{"compound": "ZrSF2", "space_group": "Pca21", "system": "S vacancy defect", "method": "ML-DD-RSH-CAM", "remark": "further charges may be stable", "trap level E_t − E_v (0/+1) [eV]": 3.25}
{"compound": "BaCa2Se3", "space_group": "P-3m1", "system": "Se vacancy", "method": "ML-DD-RSH-CAM", "remark": "further charges may be stable", "trap level E_t − E_v (0/+1) [eV]": 2.96}
{"compound": "Cd2GeSiAs4", "space_group": "I-4", "system": "Tm on Cd's site", "method": "ML-HSE06 hybrid DFT", "remark": "further charges may be stable; 4f levels left out", "trap level E_t − E_v (0/+1) [eV]": 1.00}
{"compound": "Te2Se", "space_group": "P63mc", "system": "Sb dopant on a Se site", "method": "ML-HSE06 hybrid DFT", "remark": "further charges may be stable", "trap level E_t − E_v (0/+1) [eV]": 0.41}